Estimates, from a fitted model

# ML-estimated bulk modulus [GPa]; ML-estimated energy of formation [eV/at.]
Tm<sub>2</sub>Ag<sub>6</sub>Ge<sub>3</sub> is 95 -0.36
Rb<sub>2</sub>HIO is 14.2 -1.5
CsGa is 13.6 -0.22
Mg(HSe)2 [P-3m1] is 18.0 -0.63
YbYO<sub>3</sub> is 153 -3.9
SC [#58] is 4.16 0.38
Dy<sub>2</sub>O is 91 -2.1
Zr<sub>2</sub>Dy<sub>2</sub>In<sub>3</sub>P<sub>9</sub>O<sub>34</sub> is 83 -2.8